Crystal & Symmetry & Case & Functional & Remark & Result \\
\hline
La3Lu2B2H3O9 & Pmna & - & ML-r²SCAN & - & mean lattice thermal conductivity with one isotope of each element at 300 K by the Boltzmann equation in r2SCAN 3.1 W/(m K) \\
Bi2S2Se & R-3m & - & ML-optB86b-vdW & - & estimated band gap 0.5 eV \\
AlHfPaO6 & P42nm & at 300 K & ML-r2SCAN+U & - & isotopically pure lattice thermal conductivity 7 W/(m K) \\
scandium platinum antimonide (Sc6PtSb2) & P-62m & - & ML-r²SCAN & - & estimated band gap 0.0 eV \\
V3Co6Sb4As3O30 & R3m & evaluated at temperature T = 300 K & ML-r²SCAN & - & isotopically pure lattice thermal conductivity 5 W/(m K) \\
YS/c-BN(001) Schottky junction & - & - & ML-r2SCAN with HSE06 band edges & this method failed a lab check & electron barrier 3.2 eV \\
a-Ta0.6Y0.4O1.29N0.14/GaN & - & - & ML-r2SCAN with hybrid band edges & a learned potential made the glass; this method failed a lab check & electron barrier 1.2 eV \\
Al4Sb3As & I-42m & - & ML-r2SCAN and r2SCAN+rVV10 & - & electronic permittivity 10 \\
non-crystalline 55.7SiO2·35MgO·9.3P2O5 & - & - & ML-r²SCAN & a learned potential made the glass & static dielectric constant 5.5 \\
Ti-Pd-Hf compound Ti8Pd3Hf & P4/mmm & - & ML-r²SCAN & - & formation energy -0.4 eV/atom \\
a-Si0.9Y0.1Se1.95/InGaAs2 & - & - & ML-r2SCAN with hybrid band edges & a learned potential made the glass; this method failed a lab check & electron barrier 2.4 eV \\
Be12As6Se2S & Cc & - & ML-r2SCAN+rVV10 & - & shear modulus 68 GPa \\